Learned estimates of DFT results for materials that may not exist (not simulated directly).

ML-r²SCAN+rVV10 predicts that Li1 Pb1 Se3 Y1 (P21/m) has a C11 of 68 GPa.
ML-DFT-r2SCAN predicts that Au1 Ga3 La2 (Pmm2) has a C11 of 118 GPa.
ML-r²SCAN+rVV10 predicts that C13H14FNO6 (P-1) has a C11 of 21 GPa.
ML-DFT-r2SCAN gives Ag1 Al2 In1 Sn1 Te6 (Cc) a C11 of 44 GPa.
ML-DFT-r2SCAN gives Mg1 Mn4 S6 (P-4m2) a C11 of 74 GPa.
ML-r²SCAN+U gives Cd1 F6 Tl2 (Fm-3m) a C11 of 83 GPa.
ML-DFT-r2SCAN predicts that Co4 Ga6 Ni4 Sn1 Ta1 (C2) has a C11 of 275 GPa.
ML-DFT-r2SCAN predicts that In1 Mg2 Mn1 (P63/mmc) has a C11 of 101 GPa.
ML-r²SCAN+rVV10 gives Hg3 Na2 Y2 (R-3m) a C11 of 68 GPa.
ML-DFT-r2SCAN predicts that C1 In2 Pd2 Rh4 (I4/mmm) has a C11 of 290 GPa.
ML-DFT-r2SCAN gives Co1 Sr3 (Cmmm) a C11 of 29 GPa.
ML-r²SCAN+U gives Ca1 F6 Os1 (P-1) a C11 of 40 GPa.
ML-DFT-r2SCAN predicts that Al2 H8 Mn1 (P42/m) has a C11 of 57 GPa.
ML-DFT-r2SCAN gives Al2 Ca3 Ir6 Si4 Zn9 (P4mm) a C11 of 216 GPa.
ML-DFT-r2SCAN gives Co1 Ir5 (P4/mmm) a C11 of 630 GPa.
ML-DFT-r2SCAN predicts that Lu6Sc3AlGa2O18 (P1) has a C11 of 295 GPa.
ML-r²SCAN+rVV10 predicts that C8H8ClO9Pr (P-1) has a C11 of 49 GPa.
ML-r²SCAN+rVV10 gives C20H10As2O18 (P-1) a C11 of 25 GPa.
ML-DFT-r2SCAN gives Co3 Mo1 Pa3 (I4/mmm) a C11 of 240 GPa.
ML-DFT-r2SCAN predicts that Ag1 As2 O8 Ru1 (C2/m) has a C11 of 102 GPa.
ML-DFT-r2SCAN predicts that C1 Cu2 Y3 (C2/m) has a C11 of 114 GPa.
ML-r²SCAN+rVV10 gives Pd3Bi4 (C2/m) a C11 of 116 GPa.
ML-DFT-r2SCAN predicts that B2 Co2 Mn1 O7 Zn1 (C2/m) has a C11 of 264 GPa.
ML-DFT-r2SCAN gives YTh2Sc2AsS2 (C2) a C11 of 148 GPa.